# Predictions of a model fitted to DFT for known or invented materials

Within ML-r²SCAN with HSE06 band edges, Mn on Sn's site in Cd2SnGeP4 (space group I-4) (remark: further charges may be stable) is found to have a transition level above valence band (0/-1) of 0.49 eV. A Cl dopant on an O site in K3IO5 (space group Cmcm) was studied in ML-r²SCAN with HSE06 band edges (remark: further charges may be stable), where its transition level above valence band (0/-1) equals 2.52 eV. An Al-on-Si antisite in AgAlSiS4 (space group I-4) was studied in ML-HSE (remark: further charges may be stable), where its transition level above valence band (0/-1) equals 0.45 eV. Within ML-r²SCAN+rVV10 with HSE06 band edges, a Zn dopant on a Sc site in ScSb3Te6 (space group R-3m) (remark: further charges may be stable) is found to have a transition level above valence band (0/-1) of 0.00 eV. Within ML-HSE, a Ti monovacancy in Zn2Ti3O8 (space group P6_3mc) (remark: further charges may be stable) is found to have a transition level above valence band (0/-1) of 1.58 eV. An Ag dopant on a Mg site in monoclinic dibarium magnesium disilicate was studied in ML-r²SCAN with HSE06 band edges (remark: further charges may be stable), where its transition level above valence band (0/-1) equals 2.70 eV. Within ML-HSE, a Ti dopant on a Sn site in tin dibromide (space group Ibam) (remark: further charges may be stable) is found to have a transition level above valence band (0/-1) of 2.45 eV. A N dopant on an O site in strontium scandate (space group Pnma) was studied in ML-r²SCAN with HSE06 band edges (remark: further charges may be stable), where its transition level above valence band (0/-1) equals 1.93 eV.